Estimates, from a fitted model

For each compound: ML-estimated volume per atom [Å³]; ML-estimated incompressibility [GPa]; ML-estimated room-temperature thermal conductivity [W/(cm K)]; ML-estimated ΔH_f [eV/atom]
Ca5In4Te4S7 is 28.0 38.6 0.0103 -1.42
Na2In3Cl8 is 27.1 17.3 0.0070 -1.49
TbH12C5Se2Br3 is 14.09 12.3 0.0155 -0.32
NH4MnC5O5Cl is 12.06 22.6 0.0192 -0.77
KP6C8I3 is 25.5 10.3 0.0256 0.42
K3TbF6 is 18.72 34.6 0.0200 -3.56
Rh2Si is 13.10 226 0.132 -0.72
SrMo2 is 21.5 100 0.208 0.27
Mg2FeSbO6 is 10.39 183 0.072 -2.27
Li2MgGeSe4 is 23.9 37.9 0.0268 -1.05
Cs2MnZrS4 is 30.3 25.8 0.0100 -1.60
Na4TiGe2C4O16 is 11.88 53 0.0193 -1.98
Na2Cu5H8Br8Se6 is 20.5 21.1 0.0091 -0.52
triclinic K2ZnMoO5 (P-1) is 16.36 39.2 0.0173 -2.08
C5NCl5 is 18.71 9.4 0.0215 0.01
CsKNiC4O4 is 18.18 29.6 0.0225 -1.03